Surrogate-model predictions

compound & functional & remark & ideal work of separation [J m-2] \\
\hline
Cu(111) on baddeleyite-structured ZrO$_2$(111) & estimated r²SCAN+rVV10 & this method failed a lab check: a work of adhesion's change between two substrates & 0.99 \\